Calculated results with some random noise added

With approximate HSE06, we obtain for a complex of a Te_Si substitution and interstitial F in silicon a ε(+1/0) referenced to the valence band edge of 1.17 eV.
Calculations on Hf on In's site next to a vacancy of In in cubic In2O3 with approximate HSE06 (remark: the host may rearrange around Hf_In–v_In(+1)) yield a transition level for +1/-2 relative to the VBM of 1.45 eV.
Calculations on a complex of calcium replacing a gallium atom and calcium replacing a gallium atom in α-GaN with approximate HSE06 yield a binding energy (positive if they attract) (between neutral defects) of 0.18 eV.
Calculations on a nearest-neighbor pair of an oxygen vacancy and a vacancy on the oxygen site in cuprite Cu2O with approximate HSE06 yield a binding energy (positive if they attract) (between neutral defects) of -0.25 eV.
With approximate HSE06, we obtain for Si on Zr's site next to Si on Zr's site in monoclinic ZrO2 (P21/c) an association energy for Si_Zr(0) + Si_Zr(0) → Si_Zr–Si_Zr(0) of 1.16 eV.
Calculations on Li on Ga's site next to N on O's site in β-Ga2O3 (C2/m) with approximate HSE06 yield a position of the +3/+2 level above the VBM of 1.52 eV.
Calculations on Ga_Ge–V_Ge pair carrying total charge -5 in rutile GeO2 with approximate HSE06 (remark: The guest and the vacancy have formal charges of one sign, so they may repel, and be kept together only by the definition) yield a migration barrier (along [1 -1 0]) of 2.58 eV.
Calculations on mobile interstitial He in the 0 charge state in MgO (rock-salt) with approximate r2SCAN yield a long-range migration barrier (in all three dimensions) of 1.2 eV.
With approximate HSE06, we obtain for the Be_Si-S_C complex in 4H-SiC a binding energy associated with Be_Si(-1) + S_C(+2) → Be_Si–S_C(+1) of 2.32 eV.
With approximate HSE06, we obtain for a nearest-neighbor pair of a H atom at an interstitial site and a H interstitial in θ-Al2O3 a pair binding energy for a Fermi level at the valence band's top of 0.04 eV.
Calculations on the As_Si-V_O pair in α-quartz SiO2 with approximate HSE06 (remark: the host may rearrange around As_Si–v_O(+2); As_Si–v_O(+2) may not be converged) yield a pair binding energy at total charge +2 of 1.61 eV.
Calculations on Al on Hf's site next to Al on Hf's site in ferroelectric orthorhombic HfO2 with approximate HSE06 (remark: the host may rearrange around Al_Hf–Al_Hf(0)) yield a complex binding energy, Al_Hf(0) + Al_Hf(0) → Al_Hf–Al_Hf(0) of 1.3 eV.